To the reader: each result here is what a machine-learned model estimates the named functional would give, not a calculation or measurement. Some random noise has been added.

System: the La/Si(111) interface with an extra W atom between lattice sites (remark: an idealized interface); functional: surrogate r2SCAN; interface segregation energy (lowest-energy interface site minus semiconductor bulk site): -2.12 eV.
For As on the Ge sublattice at the interface between CuZn and Ge(001) (remark: an idealized interface), surrogate r2SCAN gives the best-site segregation energy (interface minus semiconductor interior) as -1.2 eV.
Note that the surrogate r2SCAN segregation energy (negative when the best interface site is more stable than a site inside the semiconductor) for one F atom in an interstitial position at the Li/Si(111) interface (remark: an idealized interface) is about -4.1 eV.
In the surrogate r2SCAN description of Bi on the Si sublattice located at the Si(001)/alpha-FeSi2 (tetragonal) boundary (remark: an idealized interface), the interfacial segregation energy is -1.75 eV.
For Se substituting for Si at the junction of Ga and Si(111) (remark: an idealized interface), we find the surrogate r2SCAN interfacial segregation energy to be about -2.0 eV.
With the surrogate r2SCAN functional, the bulk-to-interface transfer energy (dopant energy at the best interface site minus that in the semiconductor) for the Cr interstitial at the junction of Ir2Si and Ge(110) (remark: an idealized interface) works out to -2.75 eV.
With exchange and correlation described by surrogate r2SCAN, the dopant segregation energy (positive if the dopant prefers the semiconductor interior to every interface site) for the Be_Ge substitutional defect at the boundary between Ge(110) and a film of TaSi2 (remark: an idealized interface) is -0.17 eV.
In the surrogate r2SCAN description of C at a site normally held by Si where Sb meets Si(111) (remark: an idealized interface), the best-site segregation energy (interface minus semiconductor interior) is 0.3 eV.
Going by surrogate r2SCAN, the segregation energy (final minus initial energy as the dopant leaves the semiconductor interior for the best interface site) for Sb substituting for Ge at the junction of PdCu (relaxed from COD 9008813) and Ge(001) (remark: an idealized interface) should be about -1.4 eV.
Within the surrogate r2SCAN approximation, the best-site segregation energy for an extra C atom between lattice sites at the interface of SiGe(110) with an overlayer of Gd3Si5 (remark: an idealized interface) takes the value -3.6 eV.
